1. Cl10La12N3RhS10 (P2_1/m): ML-hybrid DFT (HSE06) estimated VBM–CBM gap 2.38 eV
2. Cu5S4 (I-42m): ML-hybrid DFT (HSE06) estimated VBM–CBM gap 0.00 eV
3. Ca3N14Ra10Zr4 (P-1): ML-hybrid DFT (HSE06) estimated VBM–CBM gap 1.92 eV
4. Ge2SiSr2 (C2/m): ML-hybrid DFT (HSE06) estimated VBM–CBM gap 0.00 eV
5. BiSb4Ti5 (Immm): ML-hybrid DFT (HSE06) estimated VBM–CBM gap 0.00 eV
6. erbium oxyfluoride (Pnma): ML-hybrid DFT (HSE06) (remark: 4f levels left out) estimated VBM–CBM gap 7.07 eV
7. GeO5Pb3 (P2_1): an ML model of an optimally tuned hybrid with spin-orbit coupling estimated VBM–CBM gap 3.74 eV
8. As2Ca3Mg2Se2 (R-3m): ML-G0W0 with spin-orbit coupling estimated VBM–CBM gap 2.63 eV